Estimates, from a fitted model

For each compound: ML-estimated nanoindentation hardness [HV]; ML-estimated enthalpy of formation [eV atom⁻¹]; ML-estimated atomic volume [Å³/atom]; ML-estimated thermal conductivity [W/(m K)]; ML-estimated bulk modulus [GPa]
Sr0.4Ca0.6CuO2 | 608 -1.99 12.65 4.3 100
TiAg4 | 172 0.00 16.86 30 110
Nb0.41Mn2.59 | 738 -0.09 13.11 10 130
DySi2W2 | 938 -0.48 16.87 17 170
Si0.9Al0.1 | 837 0.00 19.63 22 90
Ti0.8Ta0.2C | 3162 -0.95 10.57 38 260
MgV3TeSnS3 | 308 -0.93 19.06 1.6 69
Au0.4Pt0.6 | 137 0.04 15.74 67 230
Fe2S3 (#167) | 380 -0.54 15.40 4.8 80
Nd2InNi2 | 391 -0.44 21.7 16 68
Nb3O6Sn | 949 -2.45 13.68 4.4 120
MgCrAgS3 | 243 -0.94 18.31 0.8 73
P21/c As1.96Gd0.04S3 | 39.6 -0.23 23.8 1.6 15
Mn1.862V0.798Rh5B2 (#127) | 682 -0.44 12.28 10 220
La2Al18FeCo9 | 966 -0.45 14.81 9 120
Ag3BiS3 | 106 -0.21 22.1 0.28 32
Ba7Pd3 | 107 -0.40 41.5 0.76 17
GeAl4C4 | 986 -0.15 11.73 11 170
Mn5GeB2 | 1075 -0.32 10.57 10 160
NiB2 | 1947 -0.15 7.75 50 240
SbS | 102 -0.27 25.5 1.4 27
W3C | 1604 -0.04 12.98 24 360
Nb0.88Zr0.12 | 160 -0.04 18.60 25 160
MgRuO3 | 1238 -1.90 10.26 6.6 180